formula  space group  theory  lattice contribution to the static dielectric constant
La2Zn2Fe8AsO19  Imma, No. 74  ML-r²SCAN+U and HSE06  14.5
Cs3Ag2AsF12  I4/mmm  ML-DFT-r2SCAN  4.26
Ba2WO3F4  Cc  ML-DFT-r2SCAN  11.5
mercury(II) chloride (HgCl2)  P63mc, No. 186  ML-r²SCAN and r²SCAN+rVV10  6.4
CdAl2TeO6  C2/c, No. 15  ML-DFT-r2SCAN  7.2
NaLi2BO3  P21/c  ML-DFT-r2SCAN  4.27
Ca2GeTiO6  P21/c, No. 14  ML-DFT-r2SCAN  29.3
BiAl3O6  C2/c, No. 15  ML-DFT-r2SCAN  13.4
La2CuRuO6  C2/m  ML-PBEsol+U  16.5
BaAuGaSe3  P4/n, No. 85  ML-r²SCAN and HSE06  5.6
barium pyroborate (Ba2B2O5)  P-1, No. 2  ML-DFT-r2SCAN  5.8
Mg3Al4Cr2S12  P-3m1  ML-r²SCAN and r²SCAN+rVV10  3.54